Neural-network predictions for known or invented materials (not first-principles results):

At the ML-r2SCAN level, Na16Sr7PdGe8Se32 (space group P1) shows a predicted energy band gap of 1.2 eV.
According to ML-HSE06 + SOC, the junction between InP$_{0.5}$As$_{0.5}$ and Cd$_{0.8125}$Hg$_{0.1875}$S, pseudomorphic on InP(001) (remark: this method failed a lab check) has a valence band discontinuity ΔE$_v$ (positive if higher in InAs$_{0.5}$P$_{0.5}$) of 1.0 eV.
According to ML-r2SCAN, Al$_2$TeS$_4$ (space group I4/m) has an incompressibility of 26 GPa.
According to ML-r2SCAN, Ti2Mn3Cr4W2 (space group P1) has a predicted energy band gap of 0.0 eV.
At the ML-r2SCAN+rVV10 with HSE06 band edges level, C2/m In2Si2O7(110) on P42/mnm CoF2(100) shows a valence band discontinuity ΔE$_v$ (positive if higher in In$_2$Si$_2$O$_7$) of -1.1 eV.
According to ML-r2SCAN+rVV10, Pt(111) on Mo2C(111) (ζ-Fe2N structure) (remark: this method failed a lab check) has a separation work of 4.1 J/m2.
According to ML-r2SCAN with HSE06's shift, a-Ge$_{0.2}$As$_{0.13}$Se$_{0.67}$ (remark: a learned potential made the glass; this method failed a lab check) has a predicted optical gap E$_{opt}$ from Tauc extrapolation of 1.7 eV.
At the ML-r2SCAN+rVV10 level, manganese(II) fluoride (100) (P4$_2$/mnm) covered by molybdenum disulfide (0001) (P6$_3$/mmc) (remark: this method failed a lab check) shows an ideal work of separation (W$_{sep}$) of 0.3 J/m2.
At the ML-r2SCAN with HSE06 band edges level, $\mathrm{Mg_{Al}}$ in yttrium aluminum oxide (Y$_3$AlO$_6$) (space group Cmc2$_1$) (in the growth that favours it most) (remark: further charges may be stable) shows a formation energy for E$_F$ in the middle of the band gap of -0.3 eV.
At the ML-PBEsol level, Ir$_8$Al intermetallic (space group I4/mmm) shows a ρ(300 K) of 22 μΩ-cm.
According to ML-r2SCAN, K$_7$OI$_4$ (space group C2/m) has an incompressibility of 11 GPa.
At the ML-r2SCAN+D3 level, a-Ge$_{0.15}$As$_{0.32}$Te$_{0.53}$ (remark: a learned potential made the glass) shows a predicted band gap excluding tail states of 1.0 eV.